Na₂TiF₅ (P2₁/c, monoclinic) by ML-DFT (r2SCAN) (remark: without LO-TO splitting) → highest-frequency Γ mode without LO–TO splitting 582 cm⁻¹